At the ML-r²SCAN+rVV10 with HSE06 band edges level, a film of GeF₂(011) on Sr₂Si(100) shows a VBM of the film relative to the substrate of -2.94 eV.
At the ML-r²SCAN with HSE06 band edges level, In on Ga's site in NaIn2GaSe4 (I-42m) (remark: further charges may be stable) shows an acceptor level (0/−) above Ev of 1.21 eV.
At the ML-r²SCAN level, a RhGe contact to Si(001), with Sc segregation shows an interfacial energy γ of 0.04 J/m2.
According to ML-r²SCAN+rVV10 with HSE06 band edges, a film of Ba₂ZnO₃(010) on Si(111) has a VBM of the film relative to the substrate of -0.47 eV.